Surrogate-model predictions

Compound, Method, Remark, Work of separation W_sep [J m⁻²]
Pm-3m MgPd(100) on Fddd TiSi2(001), estimated r2SCAN+rVV10, -, 3.25
Im-3m Cs(110) on P4/mbm Mo3B2(201), estimated r2SCAN+rVV10, -, 1.03
CaO2H2 (0001)/rhombohedral Al2O3 (0001) interface, estimated r2SCAN+rVV10, -, 1.22
TaO2 (110)/TaB2 (10-12) interface, estimated r2SCAN+rVV10, -, 2.1
hexagonal NbN (10-10)/CuAu3 (111) interface, estimated r2SCAN+rVV10, -, 1.31
Li3As (0001)/MgBr2 (0001) interface, estimated r2SCAN+rVV10, -, 0.26
Nb3Si2 (110)/MoB2 (01-12) interface, estimated r2SCAN+rVV10, -, 4.1
Ce(111) on AlF3(11−20) (rhombohedral trifluoride structure), estimated r2SCAN+rVV10, this method failed a lab check: a work of adhesion's change between two substrates, 0.93